Machine-learning estimates, not calculations

Compound  Method  Remark  Result
Sr(111) on an antifluorite-structured Li2O(110) substrate  ML-estimated r2SCAN+rVV10  this method failed a lab check: a work of adhesion's change between two substrates  work of interfacial separation per unit area 0.55 J/m^2
Nb3Pt(110)/LiTa3O8(110) junction  ML-estimated r2SCAN+rVV10  this method failed a lab check: work of separation  interface separation energy 2.76 J/m^2
Cu3Al(001)/hexagonal Co(0001) junction  ML-estimated r2SCAN+rVV10  -  interface separation energy 3.78 J/m^2
P-31c Ti3O(0001) on P-3m1 NiTe2(0001)  ML-estimated r2SCAN+rVV10  -  interface separation energy 2.75 J/m^2
Tb(10-11)/YH2(111) junction  ML-estimated r2SCAN+rVV10  -  interface separation energy 1.8 J/m^2
Er(0001)/Ti3InN(111) junction  ML-estimated r2SCAN+rVV10  -  interface separation energy 3.44 J/m^2
Sr(001) on an anti-CdI2-structured Ta2C(0001) substrate  ML-estimated r2SCAN+rVV10  this method has passed no lab check, and failed one on pairs that react  work of interfacial separation per unit area 1.87 J/m^2
CuAu(101)/TiO2(112) (I4_1/amd) junction  ML-estimated r2SCAN+rVV10  this method failed a lab check: work of separation  interface separation energy 0.61 J/m^2
La2BiO2(101)/Ir(100) junction  ML-estimated r2SCAN+rVV10  -  interface separation energy 2.72 J/m^2
Ni(100)/CaCd2P2(0001) junction  ML-estimated r2SCAN+rVV10  this method failed a lab check: work of separation  interface separation energy 2.26 J/m^2
Ag2SeO4(001)/RbTmO2(0001) junction  ML-estimated r2SCAN+rVV10  -  interface separation energy 0.52 J/m^2
Rh(111) on a rutile-structured SnO2(100) substrate  ML-estimated r2SCAN+rVV10  this method failed a lab check: a work of adhesion's change between two substrates  work of interfacial separation per unit area 1.68 J/m^2
P6222 TaGe2(10-10) on I4/mcm W5Si3(110)  ML-estimated r2SCAN+rVV10  -  interface separation energy 3.6 J/m^2
Fm-3m NdTe(100) on P63/mmc Ti2GaN(10-11)  ML-estimated r2SCAN+rVV10  -  interface separation energy 1.49 J/m^2
Ba(110) on a Ta-ended aluminium diboride-structured TaB2(0001) substrate  ML-estimated r2SCAN+rVV10  this method has passed no lab check, and failed one on pairs that react  work of interfacial separation per unit area 1.75 J/m^2
I4/mcm CuAl2(101) on Fm-3m TiC(100)  ML-estimated r2SCAN+rVV10  -  interface separation energy 2.4 J/m^2